Machine-learning estimates

## Y2Zn in #139
ML-r²SCAN results
spectral extent of optical hyperbolicity: 0.00 eV

## LaPr4Ga in #164
ML-r²SCAN results
spectral extent of optical hyperbolicity: 0.00 eV

## V3Fe3Sn4 in P4/mmm
ML-r²SCAN results
spectral extent of optical hyperbolicity: 0.00 eV

## NiRhTeSn in #47
ML-r²SCAN results
spectral extent of optical hyperbolicity: 0.00 eV